Estimates from a network trained on simulations for possibly hypothetical materials (not first-principles results).

MgAl2O4(001) (spinel structure)–Os(0001) interface by ML-r2SCAN+rVV10 with HSE06 band edges → electron barrier 3.7 eV
amorphous Al53Lu36Hf11 oxide by ML-r2SCAN+rVV10 (remark: a learned potential made the glass) → density 6.4 g/cm³
amorphous B58Al42 oxide by ML-r2SCAN+rVV10 (remark: a learned potential made the glass) → formation energy -2.8 eV/atom
Bi23In4Sb4Te69 glass by ML-r2SCAN+rVV10 (remark: a learned potential made the glass) → Young's modulus 22 GPa
Na3WN3 (C2/m) by ML-r2SCAN → formation energy -0.6 eV/atom
PtGeSe(010) with an Ag2BaSnS4(001) overlayer by ML-r2SCAN+rVV10 with HSE06 band edges → valence offset (film less substrate) 0.3 eV
rhenium(III) iodide (Pmmn), (011)-oriented surface by ML-r2SCAN+rVV10 → ionization potential 5.4 eV
film of Sb2Te(0001) on Pd20Te7(10-11) by ML-r2SCAN+rVV10 (remark: this method failed a lab check) → work of separation 1.5 J/m²